{"compound": "Ce₂Y₃Zr₃Ni₁₃", "space_group": "P2₁/m", "method": "ML-r2SCAN", "Drude plasma frequency [eV]": 1.81}
{"compound": "BaNdGaO₄", "space_group": "P2₁2₁2₁", "system": "yttrium-on-neodymium substitution, growth conditions most conducive to defect formation", "method": "ML-r2SCAN with HSE06 band edges", "remark": "further charges may be stable", "formation energy with the Fermi level at midgap [eV]": 0.29}
{"compound": "Cs₂S₂O₈ (cesium persulfate)", "space_group": "P2₁/c", "method": "ML-r2SCAN", "total (electronic + ionic) dielectric constant": 5.42}
{"compound": "lanthanum monogermanide/zinc sulfide (001) Schottky contact", "method": "ML-r2SCAN", "interface energy E_int [J/m^2]": -1.33}